Properties predicted by machine learning:

Calculations on Pnnm NiSb2(010) on Pmc21 ScAlN2(110) [wurtzite (10-10)] with ML-r2SCAN+rVV10 (remark: this method failed a lab check) yield a work of separation of 1.18 J/m².